ML-r2SCAN with HSE06 band edges predicts that a ruthenium interstitial defect in Sc4C3 in I-43d (in the growth limit that most favours this defect) (remark: further charges may be stable) has a defect formation energy E^f for a mid-gap Fermi level of 4.80 eV.
ML-r²SCAN gives TaPt3 on ZnS(110) a specific interface energy γi of 1.55 J m⁻².
ML-r²SCAN gives WRb4O5 in I4 an estimated electronic band gap of 3.43 eV.
ML-HSE predicts that Ba3TlO5 in P-1 has an estimated electronic band gap of 2.36 eV.
ML-r2SCAN and r2SCAN+rVV10 predicts that MgBa2AsP in P-6 has a total (electronic + ionic) dielectric constant of 16.7.
ML-r2SCAN+U predicts that GaIn2CoO6 in Pnc2 has a shear modulus μ of 83 GPa.
ML-r2SCAN+U gives Mo2Nd2O7 in I41/a (remark: without LO-TO splitting) a highest Γ-point phonon frequency of 702 cm⁻¹.
ML-r2SCAN on a learned potential's paths gives migration of the rhodium interstitial in ZnRh6Ru in P4/mmm (path: the easiest) an Em of 0.46 eV.